Machine-learning estimates, not calculations

2H-tungsten diselenide, Re-for-W substitution adjacent to a Mg-for-W substitution by estimated DFT-HSE06 => E_bind (Mg_W⁻² + Re_W⁺¹ -> (Mg_W-Re_W)⁻¹, energy released on pairing) 0.95 eV
wurtzite GaN [P63mc], Re on Ga's site next to W on Ga's site by estimated DFT-HSE06 => E_bind (p-type limit, E_F = E_v, energy released on pairing) -3.21 eV
zinc blende boron arsenide, migration of the Ta_B–V_B pair, net charge 0 by ML-DFT-HSE06 => migration barrier 4 eV
alpha-quartz GeO2 [P3121], interstitial K next to interstitial O by estimated DFT-HSE06 (remark: shallow levels aren't counted) => charge-state transition level (0/+1) referenced to the VBM 2.88 eV
wurtzite beryllium oxide, Hfᵢ diffusion, net charge +4 by ML-DFT-r2SCAN => migration barrier 2.8 eV
garnet YAG, interstitial vanadium diffusion, doubly positive by surrogate DFT-HSE06 => migration barrier 1.13 eV
m-zirconia, interstitial Fe atom adjacent to a Ge-for-Zr substitution by surrogate DFT-HSE06 (remark: shallow levels aren't counted) => charge-state transition level (−1/+1) referenced to the VBM 3.47 eV
indium phosphide, P on the In site adjacent to a B-for-In substitution by surrogate DFT-HSE06 => E_bind (B_In⁰ + P_In⁺² -> (B_In-P_In)⁺², energy released on pairing) 0.02 eV
ferroelectric orthorhombic hafnium oxide, P-for-O substitution adjacent to a Lu-for-Hf substitution by ML-predicted DFT-HSE06 => E_bind (Lu_Hf⁻¹ + P_O⁺⁵ -> (Lu_Hf-P_O)⁺⁴, energy released on pairing) 1.17 eV
2H-MoS2 [P63/mmc], B on Mo's site next to Te on S's site by surrogate DFT-HSE06 (remark: shallow levels aren't counted) => charge-state transition level (−1/0) referenced to the VBM 0.37 eV
alpha-quartz silica [P3₂21], interstitial vanadium atom adjacent to a N-for-O substitution by ML-estimated DFT-HSE06 => E_bind (N_O⁰ + vanadiumᵢ⁺² -> (N_O-vanadiumᵢ)⁺², energy released on pairing) 1.2 eV
aluminum arsenide, migration of the Cl_As–V_As pair, triply positive by surrogate DFT-r2SCAN => migration barrier 2.39 eV
bixbyite scandium oxide, S-for-O substitution adjacent to a Mo-for-Sc substitution by ML-DFT-HSE06 (remark: shallow levels aren't counted) => charge-state transition level (+2/+3) referenced to the VBM 1.8 eV
diamond cubic Si [Fd-3m], interstitial Cl next to interstitial F by estimated DFT-HSE06 => E_bind (Clᵢ⁺¹ + Fᵢ⁻¹ -> (Clᵢ-Fᵢ)⁰, energy released on pairing) 1.34 eV
rhombohedral lithium tantalate, migration of the Se_O–V_O pair, doubly positive by ML-DFT-HSE06 => migration barrier 2.49 eV
corundum alumina, Coᵢ diffusion, net charge 0 by ML-estimated DFT-r2SCAN => migration barrier 1.76 eV
Si3N4 [P63/m], O migration by the interstitial mechanism, β-phase, charge +2 by ML-DFT-HSE06 => migration barrier 1.53 eV
A-type lanthanum oxide, interstitial Fe atom adjacent to a N-for-O substitution by ML-predicted DFT-HSE06 => E_bind (N_O⁻¹ + Feᵢ⁻² -> (N_O-Feᵢ)⁻³, energy released on pairing) 0.15 eV
zinc selenide, Zrᵢ diffusion, net charge +4 by estimated DFT-r2SCAN => migration barrier 1.81 eV
tetragonal SrTiO3 [I4/mcm], Be on Sr's site next to Sc on Sr's site by ML-DFT-HSE06 (remark: shallow levels aren't counted) => charge-state transition level (+2/+3) referenced to the VBM 0.38 eV
ZnTe [F-43m], W migration by the interstitial mechanism, zinc-blende, charge 0 by estimated DFT-HSE06 => migration barrier 1.19 eV
fluorite-type calcium fluoride, Nᵢ diffusion, triply negative by estimated DFT-r2SCAN => migration barrier 1.4 eV
4H-SiC [P63mc], Ga on C's site next to interstitial vanadium (V, which isn't a vacancy) by ML-estimated DFT-HSE06 (remark: shallow levels aren't counted) => charge-state transition level (+1/+2) referenced to the VBM 1.21 eV
aluminum nitride, Y-for-Al substitution adjacent to a W-for-Al substitution by estimated DFT-HSE06 => E_bind (W_Al⁰ + Y_Al⁰ -> (W_Al-Y_Al)⁰, energy released on pairing) 0.27 eV